Every entry in this file is a machine-learned estimate of what the listed functional would return, not a calculated or measured result. Some random noise has been added.

The surrogate HSE06 value of the binding energy (drop in energy from two distant neutral defects to one neutral pair) for a defect pair in anatase TiO2 with a single Ti vacancy next to a single B interstitial is 7.1 eV.
If surrogate HSE06 is used for Cd occupying one N site paired with Mo at an interstitial site at nearest-neighbour distance in Si2N2O, the resulting neutral-pair binding energy is about 5.1 eV.
The surrogate HSE06 association energy (energy released on pairing, with all species neutral) for the nearest-neighbour configuration of As on the O sublattice and a single Ag atom replacing Cu in Cu2O is about 0.13 eV.
With surrogate HSE06, the binding energy (cost of moving the two defects far apart, all species neutral) for a vacancy on the O sublattice paired with Y on the La sublattice at nearest-neighbour distance in LaAlO3 (R-3c) is 0.39 eV.
Surrogate HSE06 predicts the pair stabilization energy (energy saved by combining two neutral defects into a neutral complex) for a defect pair in CdTe with a single Fe atom replacing Cd next to substitutional F on the Te site to be 0.07 eV.
For a single Zn atom replacing C next to a single Zr interstitial in diamond, the defect-pair binding energy (all species neutral, positive for attraction) expected from surrogate HSE06 is 6.6 eV.
The entry for the 1NN complex of one N atom in place of a host O atom with the B_i defect in SnO records the surrogate HSE06 neutral-state binding energy as 1.70 eV.
According to surrogate HSE06, the pair binding energy (energy of the isolated neutral defects minus that of the neutral pair) for the 1NN complex of one N atom in an interstitial position with the Hf interstitial in ZnS equals 5.0 eV.
The surrogate HSE06 number for the binding energy (energy released when two neutral defects form a neutral pair) of interstitial Cr and Ga substituting for Ge in adjacent positions in the rutile GeO2 lattice is about 3.7 eV.
Q: What is the surrogate HSE06 neutral complex binding energy for one O atom adsorbed on the sheet directly beside Y occupying one W site in monolayer WS2? A: 1.1 eV.
If surrogate HSE06 is used for a single Cl interstitial as a nearest neighbour of Br at a site normally held by O in wurtzite BeO, the resulting binding energy (separated minus paired, all defects neutral) is about 4.2 eV.
Evaluating the complex binding energy (sum of the two neutral formation energies minus that of the neutral pair) for the O interstitial immediately neighbouring substitutional Ti on the Hf site in monoclinic HfO2 with surrogate HSE06 gives about 0.1 eV.
The surrogate HSE06 functional places the binding energy (energy released when two neutral defects form a neutral pair) for 4H-SiC with Bi at a site normally held by C sitting right next to the W interstitial at about 0.6 eV.
Turning to the 1NN complex of a single P atom replacing N with As at a site normally held by N in wurtzite GaN (remark: all defects neutral), the surrogate HSE06 defect-defect binding energy amounts to 0.3 eV.
We report the surrogate HSE06 defect-pair binding energy for Al2O3 (C2/m) with substitutional Ba on the Al site sitting right next to substitutional Mg on the Al site (remark: all defects neutral) as about 0.52 eV.
Checked the surrogate HSE06 defect-defect binding energy for the first-neighbour pair formed by an interstitial Hf atom and substitutional Co on the Ti site in tetragonal SrTiO3 (remark: all defects neutral) and got 7.0 eV.
What does surrogate HSE06 give for the binding energy of one La atom in place of a host Si atom paired with an extra H atom between lattice sites at nearest-neighbour distance in 4H-SiC (remark: all defects neutral)? about 3.85 eV.
